Machine-learning estimates, not calculations

Compound & Theory & Remark & Work of separation [J/m²] \\
\hline
I4/mmm In(001) on Fm-3m Au(110) & ML-predicted r²SCAN+rVV10 & - & 2.14 \\
Fm-3m TiN(100) on P4mm PbTiO3(210) & ML-predicted r²SCAN+rVV10 & this method failed a lab check: work of separation & 1.99 \\
cubic LuMg(110) grown on tetragonal HgCdTe$_{2}$(100) [zincblende (110)] & ML-predicted r²SCAN+rVV10 & this method failed a lab check: work of separation & 1.92 \\
fcc Ag(110) grown on L-Mg$_{2}$NF(100) & ML-predicted r²SCAN+rVV10 & this method failed a lab check: work of separation & 1.01 \\
rhombohedral Pt$_{2}$Te$_{3}$(0001) grown on CsCl-type HoHg(111) & ML-predicted r²SCAN+rVV10 & - & 1.86 \\
rutile IrO$_{2}$(110) grown on tetragonal MgF$_{2}$(100) & ML-predicted r²SCAN+rVV10 & this method failed a lab check: work of separation & 0.78 \\
Sc(0001)/β-YF3-structured YF$_{3}$(111) interface & ML-predicted r²SCAN+rVV10 & this method failed a lab check: a work of adhesion's change between two substrates & 1.22 \\
tetragonal Nb$_{5}$Si$_{3}$(100) grown on cubic Lu$_{2}$O$_{3}$(100) & ML-predicted r²SCAN+rVV10 & this method failed a lab check: work of separation & 2.2 \\
cubic AgBr(100) grown on SiC(100) (F$\bar{4}$3m) & ML-predicted r²SCAN+rVV10 & - & 2.11 \\
cubic LaRu$_{2}$(110) grown on orthorhombic Na$_{2}$PtO$_{2}$(001) & ML-predicted r²SCAN+rVV10 & this method failed a lab check: work of separation & 1.45 \\
orthorhombic TiSi(110) grown on tetragonal Ba$_{4}$Sb$_{2}$O(001) & ML-predicted r²SCAN+rVV10 & this method failed a lab check: work of separation & 0.97 \\
β′-TaRu(101) grown on hexagonal Ti(0001) & ML-predicted r²SCAN+rVV10 & - & 4.68 \\
I41md NbP(101) on Fm-3m YSb(100) & ML-predicted r²SCAN+rVV10 & - & 1.59 \\
Ba(110)/TiAl-terminated antiperovskite-structured Ti$_{3}$AlN(001) interface & ML-predicted r²SCAN+rVV10 & this method has passed no lab check, and failed one on pairs that react & 1.43 \\
hexagonal Ta$_{2}$GaC(0001) grown on 4H SiC(0001)A & ML-predicted r²SCAN+rVV10 & this method failed a lab check: work of separation & 5.37 \\
monoclinic CoGe(100) grown on tetragonal ZrAl$_{3}$(101) & ML-predicted r²SCAN+rVV10 & - & 3.11 \\